Machine-learning estimates, not calculations

monoclinic HfO2, pair made of Hf-site Be and Hf-site In (BeHf–InHf) | ML-HSE06 (remark: shallow levels aren't counted) | charge-state transition level (+1/0) referenced to the VBM 0.64 eV